A fitted model's guesses (not calculations)

At the ML-DFT (r2SCAN) level, cobalt arsenide (Co₃As₂) [P4̄m2] shows a total magnon bandwidth W_mag of 231 meV. According to ML-DFT (r2SCAN), Ba2MnSbSe5 [P21/m] has a total magnon bandwidth W_mag of 33 meV.